Estimated by a model fitted to DFT

- film of Si2N2O(100) (Cmc21) on Zn2PN3(100) (Cmc21): ML-predicted r2SCAN+rVV10 interface separation energy 1.17 J/m2
- film of V3Sb(100) (Pm-3n) on K2Te(111) (Fm-3m): ML-predicted r2SCAN+rVV10 (remark: this method failed a lab check: work of separation) interface separation energy 0.76 J/m2
- film of Ru7B3(11-20) (P63mc) on RbTbSe2(10-14) (R-3m): ML-predicted r2SCAN+rVV10 (remark: this method failed a lab check: work of separation) interface separation energy 1.56 J/m2
- Pnma NiSi(111) on Fm-3m ErSb(100): ML-predicted r2SCAN+rVV10 interface separation energy 2.04 J/m2
- Au(111) coating on Ta2O5(110) (B-type pentoxide type): ML-predicted r2SCAN+rVV10 (remark: this method failed a lab check: a work of adhesion's change between two substrates) work of interfacial separation per unit area 0.73 J/m2
- film of Li(100) (Im-3m) on HfO2(110) (Pca21): ML-predicted r2SCAN+rVV10 (remark: this method failed a lab check: work of separation) interface separation energy 1.59 J/m2
- film of IrGe(011) (Pnma) on AlInP2(001) (P-4m2) [zincblende (100)]: ML-predicted r2SCAN+rVV10 (remark: this method failed a lab check: work of separation) interface separation energy 1.72 J/m2
- film of SrF2(110) (Fm-3m) on BaO(100) (Fm-3m): ML-predicted r2SCAN+rVV10 interface separation energy 0.83 J/m2
- film of NdMg2(100) (Fd-3m) on RuO2(110) (P42/mnm): ML-predicted r2SCAN+rVV10 interface separation energy 4.8 J/m2
- P-3m1 SnS2(0001) on I-42d CuBSe2(110): ML-predicted r2SCAN+rVV10 interface separation energy 0.21 J/m2
- Fe(110) coating on Na2O(111) (antifluorite type): ML-predicted r2SCAN+rVV10 (remark: this method failed a lab check: a work of adhesion's change between two substrates) work of interfacial separation per unit area 0.58 J/m2
- film of LaGa2(10-12) (P6/mmm) on NdSF(001) (P4/nmm): ML-predicted r2SCAN+rVV10 (remark: this method failed a lab check: work of separation) interface separation energy 1.3 J/m2